compound  symmetry  method  ab-plane effective electron mass [m_0]
BiSnAsO<sub>6</sub>  P-31c, trigonal  ML-r2SCAN  0.5
BeTiN2  I-42d  ML-r2SCAN  0.7
MgBi<sub>2</sub>TiO<sub>6</sub>  R3, rhombohedral  ML-r2SCAN  1.5
KPdIO<sub>6</sub>  P312, trigonal  ML-r2SCAN  3
RbCdBe3F9  P-6c2  ML-r2SCAN  0.8
Ga3Si2Au5S10  P63/mmc  ML-r2SCAN  0.4
RbNa<sub>2</sub>Sc<sub>3</sub>Tl<sub>6</sub>Cl<sub>18</sub>  P-4, tetragonal  ML-r2SCAN+rVV10  6
InAlGeSe4  I-4  ML-r2SCAN  0.7
Al<sub>2</sub>SiSe  I-42d, tetragonal  ML-r2SCAN  0.4
Na<sub>2</sub>CaGeTe<sub>4</sub>  I-42m, tetragonal  ML-r2SCAN+rVV10  0.4
Zn<sub>3</sub>GaScO<sub>6</sub>  R3m, rhombohedral  ML-r2SCAN  0.3
MnFeIn<sub>2</sub>O<sub>6</sub>  P-6m2, hexagonal  ML-r2SCAN+U  1.3
BaCrTi(PO<sub>4</sub>)<sub>3</sub>  R3c, rhombohedral  ML-r2SCAN+U  20
Ca3Ga2O6  I4/mmm  ML-r2SCAN  0.4
LiTlAl2Cl8  R-3  ML-r2SCAN+rVV10  1.2
Ge(CO<sub>3</sub>)<sub>2</sub>  R-3, rhombohedral  ML-r2SCAN+U+rVV10  0.8
Dy<sub>4</sub>Ge<sub>3</sub>S<sub>12</sub>  R3c, rhombohedral  ML-r2SCAN  4
Nd<sub>10</sub>S<sub>19</sub>  P4<sub>2</sub>/n, tetragonal  ML-r2SCAN  0.4
Li<sub>2</sub>BeGeS<sub>4</sub>  I-4, tetragonal  ML-r2SCAN  0.9
ZnYMo<sub>2</sub>O<sub>8</sub>  I-4, tetragonal  ML-r2SCAN+U  3
Cd2GaAs9  I-4  ML-r2SCAN  0.09
Zn3In2Te6  R3  ML-r2SCAN+rVV10  0.17
Eu<sub>3</sub>P<sub>6</sub>O<sub>6</sub>As<sub>8</sub>  P-3, trigonal  ML-r2SCAN  0.7
KLiS  P63/mmc  ML-r2SCAN  0.4